MgGa2SiO6 [Aem2] | ML-r²SCAN | r2SCAN band gap without spin-orbit coupling 3.88 eV
Ge14H20N4Si [P21] | ML-r²SCAN | r2SCAN band gap without spin-orbit coupling 2.27 eV
Cs4P2S5 [Cm] | ML-r²SCAN | r2SCAN band gap without spin-orbit coupling 2.46 eV
KAlGeO4 [P31c] | ML-r²SCAN | r2SCAN band gap without spin-orbit coupling 4.63 eV